Surrogate-model predictions

At the ML-predicted r²SCAN+rVV10 level, P21/m MoTe2(001) on Pm-3m PrMg(111) shows a work of separation of 1.52 J m⁻².
At the ML-predicted r²SCAN+rVV10 level, I4/mmm Mn3Ga(001) on Cmcm CrB(010) shows a work of separation of 4.62 J m⁻².
According to ML-predicted r²SCAN+rVV10, Fm-3m Ba2MgWO6(100) on F-43m CdS(100) has a work of separation of 1.14 J m⁻².
According to ML-predicted r²SCAN+rVV10, tetragonal Hf2Si (001) on a cubic SnTe (110) substrate (remark: this method failed a lab check: work of separation) has a work of separation of 2.28 J m⁻².
At the ML-predicted r²SCAN+rVV10 level, Pnnm PtGe2(110) on Pm-3m BaSnO3(100) (remark: this method failed a lab check: work of separation) shows a work of separation of 1.29 J m⁻².
At the ML-predicted r²SCAN+rVV10 level, R-3m Pt3Te4(0001) on P42/mmc PtS(100) (remark: this method failed a lab check: work of separation) shows a work of separation of 1.14 J m⁻².
According to ML-predicted r²SCAN+rVV10, NaCl-type ThP (100) on an orthorhombic CoB (110) substrate has a work of separation of 2.91 J m⁻².
According to ML-predicted r²SCAN+rVV10, hexagonal NbN (10-10) on a chalcopyrite CuBS2 (103) substrate (remark: this method failed a lab check: work of separation) has a work of separation of 0.71 J m⁻².
According to ML-predicted r²SCAN+rVV10, body-centered cubic Li (100) on a hexagonal LaZn5 (11-21) substrate has a work of separation of 1.65 J m⁻².
According to ML-predicted r²SCAN+rVV10, Pm-3m HoMg(110) on Pna21 ZnSiN2(010) (remark: this method failed a lab check: work of separation) has a work of separation of 2.67 J m⁻².
At the ML-predicted r²SCAN+rVV10 level, Fm-3m LiI(100) on I-4 ZnAl2Te4(100) shows a work of separation of 0.18 J m⁻².
At the ML-predicted r²SCAN+rVV10 level, monoclinic MgV2O6 (001) on a rhombohedral AlF3 (01-12) substrate shows a work of separation of 0.7 J m⁻².
At the ML-predicted r²SCAN+rVV10 level, F-43m BeTe(111)B on P-3m1 MgBr2(0001) shows a work of separation of 0.21 J m⁻².
At the ML-predicted r²SCAN+rVV10 level, Fm-3m PbTe(100) on P-3m1 MgCl2(0001) shows a work of separation of 0.21 J m⁻².
At the ML-predicted r²SCAN+rVV10 level, tetragonal PrOCl (001) on an orthorhombic KO (010) substrate shows a work of separation of 0.24 J m⁻².
According to ML-predicted r²SCAN+rVV10, scheelite-type SrZnF4 (112) on a cubic GaAs (111)B substrate has a work of separation of 0.58 J m⁻².
According to ML-predicted r²SCAN+rVV10, P6/mmm YSi2(10-10) on I-4 Zr3Te(101) has a work of separation of 2.51 J m⁻².
At the ML-predicted r²SCAN+rVV10 level, face-centered cubic Pt (100) on a tetragonal Ta2Si (211) substrate shows a work of separation of 5.65 J m⁻².
According to ML-predicted r²SCAN+rVV10, ferroelectric orthorhombic HfO2 (100) on a cubic Rb2PtCl6 (100) substrate has a work of separation of 0.3 J m⁻².
At the ML-predicted r²SCAN+rVV10 level, Pnma HfSi(110) on P-6m2 ZrTe(10-10) shows a work of separation of 0.98 J m⁻².
At the ML-predicted r²SCAN+rVV10 level, cubic ThN (100) on a NaCl-type PaN (100) substrate shows a work of separation of 3 J m⁻².
At the ML-predicted r²SCAN+rVV10 level, cubic Co2MnSi (111) on a Cu3Au-type VIr3 (111) substrate shows a work of separation of 4.51 J m⁻².
According to ML-predicted r²SCAN+rVV10, C2/m AlNbO4(001) on P-62m CaAgAs(10-10) has a work of separation of 0.97 J m⁻².
At the ML-predicted r²SCAN+rVV10 level, body-centered tetragonal Pa (110) on a cubic CoGa (110) substrate shows a work of separation of 4.04 J m⁻².